Estimates, from a fitted model

For each compound: ML-estimated bandgap [eV]; ML-estimated formation enthalpy [eV per atom]; ML-estimated thermal expansion coefficient [10⁻⁶/K]
CdNdRbSe3 | 2.44 -1.54 19.0
Dy0.04Li3Fe0.96Se3 | 1.34 -1.06 21.6
Na1.92Ag0.08Cu2Si4O11 | 3.19 -2.49 10.4
Sr1.95Ca0.05CrO4 | 0.38 -2.85 12.2
Br4I2Rb2Te | 1.67 -1.04 39.1
EuLuSe3 | 1.22 -2.02 11.5
BIrS3 (Pna21) | 1.74 -0.53 7.5
Tb0.95Gd0.05Bi2BrO4 | 2.34 -2.15 13.6
Ag2SnBi2Pb2Se8 | 0.59 -0.36 16.6
OReSe | 1.02 -0.93 7.5
BeNa2Se4Si | 3.36 -1.00 24.4
In0.6Bi1.4Te3 | 0.26 -0.25 17.3
Na2CuSbSe3 | 1.40 -0.70 22.3
C4Cl2H14N6PdS2 | 2.99 -0.17 27.9
LuSb2BrO4 | 2.31 -2.17 13.7
C3In5N | 0.89 0.38 11.2